# Approximate values from a learned model

| Crystal | Theory | Remark | Schottky barrier Φn [eV] |
|---|---|---|---|
| Ba3As14 (010) [P2_1/c] contacted by SrPd5 (10-10) [P6/mmm] | ML-r²SCAN+rVV10 with HSE06 band edges | this method failed a lab check | 1.0 |
| BAs (111)B [F-43m] contacted by RuO2 (110) [P4_2/mnm], coincidence cell 2 | ML-r²SCAN+rVV10 with HSE06 band edges | this method failed a lab check | 1.5 |
| Ba4As2O (001) [I4/mmm] contacted by Ti (0001) [P6_3/mmc] | ML-r²SCAN+rVV10 with HSE06 band edges | this method failed a lab check | -0.2 |
| AlInN2 (010) [Pmc2_1] [wurtzite (10-10)] contacted by NbAs (001) [I4_1md], coincidence cell 4 | ML-r²SCAN+rVV10 with HSE06 band edges | this method failed a lab check | 0.5 |
| BaSnO3 (100) [Pm-3m] contacted by ScAl3 (110) [Pm-3m] | ML-r²SCAN+rVV10 with HSE06 band edges | this method failed a lab check | -0.7 |
| LaN (100) [Fm-3m] contacted by TaN (11-20) [P-62m] | ML-r²SCAN+rVV10 with HSE06 band edges | this method failed a lab check | 0.2 |
| Li2O (111) [Fm-3m] contacted by Pr (0001) [P6_3/mmc], coincidence cell 2 | ML-r²SCAN+rVV10 with HSE06 band edges | this method failed a lab check; 4f levels left out | 2.8 |
| Pm-3m ZrIr3(110) on P212121 GeF2(101) | ML-r²SCAN+rVV10 with HSE06 band edges | this method failed a lab check | 2.5 |
| Fm-3m Pd(111) on P63/mmc ScSe(0001) | ML-r²SCAN+rVV10 with HSE06 band edges | this method failed a lab check | 1.1 |
| Cmcm FeAl6(111) on F-43m HfPdSn(110) | ML-r²SCAN+rVV10 with HSE06 band edges | this method failed a lab check | 0.2 |
| PtO2 (110) [Pnnm] contacted by CuAl (11-2) [C2/m] | ML-r²SCAN+rVV10 with HSE06 band edges | this method failed a lab check | 0.9 |
| NaMgAs (001) [P4/nmm] contacted by LuIr2 (100) [Fd-3m] | ML-r²SCAN+rVV10 with HSE06 band edges | this method failed a lab check | 0.3 |